Machine-learning estimates, not calculations

According to ML-predicted r²SCAN+rVV10, hexagonal Be(10-10)/cubic ScAuSn(100) (remark: this method failed a lab check: work of separation) has a W_sep of 2.2 J m-2.

At the ML-predicted r²SCAN+rVV10 level, cubic LaNi2(111)/hexagonal V2AlC(0001) shows a W_sep of 3.1 J m-2.

At the ML-predicted r²SCAN+rVV10 level, the interface between Cu(111) and WSi-terminated W5Si3(110) (W5Si3 type) (remark: this method has passed no lab check, and failed one on pairs that react) shows a W_sep of 3.8 J m-2.

At the ML-predicted r²SCAN+rVV10 level, tetragonal Zr3Te(100)/cubic HoTl(100) shows a W_sep of 2.7 J m-2.

According to ML-predicted r²SCAN+rVV10, trigonal SrMg2Bi2(0001)/cubic InP(111)B has a W_sep of 1.2 J m-2.

At the ML-predicted r²SCAN+rVV10 level, tetragonal Zr2Si(001)/rhombohedral Ba2PCl(10-14) (remark: this method failed a lab check: work of separation) shows a W_sep of 1.4 J m-2.

At the ML-predicted r²SCAN+rVV10 level, cubic TmAu(100)/cubic RbF(100) (remark: this method failed a lab check: work of separation) shows a W_sep of 0.6 J m-2.

At the ML-predicted r²SCAN+rVV10 level, Pm-3m Fe4N(111) on Fm-3m Co(111) shows a W_sep of 5.1 J m-2.